Estimated by a model fitted to DFT

Calculations on a R-3m NaTlO2(10-14)/F-43m BeS(100) stack with estimated r2SCAN+rVV10 yield a work of separation of 1.67 J/m².
With estimated r2SCAN+rVV10, we obtain for P4/mbm YB4(100) on P6/mmm ThNi2(0001) a work of separation of 3.62 J/m².
With estimated r2SCAN+rVV10, we obtain for a Fdd2 Y3Ge5(011)/Pnma SrSnO3(010) stack (remark: this method failed a lab check: work of separation) a work of separation of 2.33 J/m².
Calculations on Fm-3m HfO2(110) on P63/mmc MoTe2(0001) with estimated r2SCAN+rVV10 yield a work of separation of 0.46 J/m².
Calculations on a P3_121 IrGe4(0001)/Fm-3m Ir(111) stack with estimated r2SCAN+rVV10 yield a work of separation of 3.59 J/m².
With estimated r2SCAN+rVV10, we obtain for an I4/m Nb4N5(001)/Pm-3m LaPb3(100) stack a work of separation of 2.03 J/m².
Calculations on Cmc21 Zn2PN3(100) on I4/mmm KAgO(101) with estimated r2SCAN+rVV10 yield a work of separation of 0.88 J/m².
Calculations on Pd(001) deposited on RhSi(001) with estimated r2SCAN+rVV10 (remark: this method has passed no lab check, and failed one on pairs that react) yield a work of separation of 3.54 J/m².
With estimated r2SCAN+rVV10, we obtain for P6/mmm AlB2(0001) on P63/mmc MoSe2(0001) (remark: this method failed a lab check: work of separation) a work of separation of 0.38 J/m².
With estimated r2SCAN+rVV10, we obtain for Pm-3m ScPt(110) on C2/m Pt3Si(10-1) a work of separation of 3.55 J/m².
Calculations on Fm-3m Ag(100) on R-3m CuRhO2(10-14) with estimated r2SCAN+rVV10 (remark: this method failed a lab check: work of separation) yield a work of separation of 1.7 J/m².
Calculations on an I4/mmm TiAl3(101)/P4/nmm TmOI(001) stack with estimated r2SCAN+rVV10 (remark: this method failed a lab check: work of separation) yield a work of separation of 0.52 J/m².
Calculations on a Pmmn RuB2(001)/P3_221 SiO2(01-11) stack with estimated r2SCAN+rVV10 (remark: this method failed a lab check: work of separation) yield a work of separation of 1.84 J/m².
Calculations on P-3m1 PdTe2(0001) on Cmcm CrB(010) with estimated r2SCAN+rVV10 yield a work of separation of 2.49 J/m².
Calculations on Fd-3m LiGa(100) on Fd-3m Ge(110) with estimated r2SCAN+rVV10 (remark: this method failed a lab check: work of separation) yield a work of separation of 1.68 J/m².
With estimated r2SCAN+rVV10, we obtain for a Pmmn Cu3Al(100)/Pbca HfO2(011) stack (remark: this method failed a lab check: work of separation) a work of separation of 1.36 J/m².
With estimated r2SCAN+rVV10, we obtain for a P2_13 CoSi(110)/F-43m YNiSb(110) stack (remark: this method failed a lab check: work of separation) a work of separation of 2.89 J/m².
With estimated r2SCAN+rVV10, we obtain for Pnma PdSi(101) on Fm-3m ScS(100) a work of separation of 1.46 J/m².
With estimated r2SCAN+rVV10, we obtain for an I4/mcm Zr2Ni(101)/P6/mmm TaB2(10-11) stack a work of separation of 3.97 J/m².
With estimated r2SCAN+rVV10, we obtain for a R3m NiS(02-21)/Fm-3m BaS(100) stack (remark: this method failed a lab check: work of separation) a work of separation of 0.7 J/m².
With estimated r2SCAN+rVV10, we obtain for I4/mmm WSi2(110) on P63/mmc Pt2B(0001) a work of separation of 3.93 J/m².
With estimated r2SCAN+rVV10, we obtain for a P4/mmm TaRu(101)/F-43m CdSe(100) stack (remark: this method failed a lab check: work of separation) a work of separation of 2.17 J/m².
Calculations on a R-3 ZnSnF6(01-12)/P2_1/c Sr2B2O5(101) stack with estimated r2SCAN+rVV10 yield a work of separation of 0.58 J/m².
With estimated r2SCAN+rVV10, we obtain for a P4/mmm MnIr(110)/F-43m BAs(110) stack (remark: this method failed a lab check: work of separation) a work of separation of 2.9 J/m².
With estimated r2SCAN+rVV10, we obtain for Os(0001) deposited on ZrSi(111) (remark: this method has passed no lab check, and failed one on pairs that react) a work of separation of 4.18 J/m².
With estimated r2SCAN+rVV10, we obtain for an Im-3m W(110)/I4/mmm Sr2TiO4(110) stack (remark: this method failed a lab check: work of separation) a work of separation of 1.54 J/m².
Calculations on a P2/c ZnWO4(110)/Pnma SrIn2O4(100) stack with estimated r2SCAN+rVV10 yield a work of separation of 2.18 J/m².
Calculations on a P-31m Ta2N(10-10)/P6_3/mmc Re(0001) stack with estimated r2SCAN+rVV10 yield a work of separation of 4.79 J/m².
With estimated r2SCAN+rVV10, we obtain for Fm-3m Na2O(110) on Fm-3m BaTe(100) a work of separation of 0.48 J/m².
Calculations on a P2_1/m HfSe3(001)/Pnma NaMgF3(010) stack with estimated r2SCAN+rVV10 yield a work of separation of 0.27 J/m².
With estimated r2SCAN+rVV10, we obtain for a P6_3/mmc Ru(0001)/R-3m Ca2PI(0001) stack (remark: this method failed a lab check: work of separation) a work of separation of 0.78 J/m².
With estimated r2SCAN+rVV10, we obtain for C2/m Pt3Si(10-1) on P42/mnm SnO2(100) (remark: this method failed a lab check: work of separation) a work of separation of 1.39 J/m².